Compound & Functional & Remark & Schottky barrier Φ$_{n}$ [eV] \\
\hline
ZrNi$_{2}$Ga/InGaAs$_{2}$(110) Schottky contact & ML-r2SCAN with HSE06 band edges & this method failed a lab check & -0.22 \\
CuZn/AlAs(001) Schottky contact & ML-r2SCAN with HSE06 band edges & this method failed a lab check & 0.97 \\
Y$_{2}$In/InAlAs$_{2}$(110) Schottky contact & ML-r2SCAN with HSE06 band edges & this method failed a lab check & 0.27 \\
TiAl$_{3}$/In$_{2}$AsP(001) Schottky contact & ML-r2SCAN with HSE06 band edges & this method failed a lab check & -0.14 \\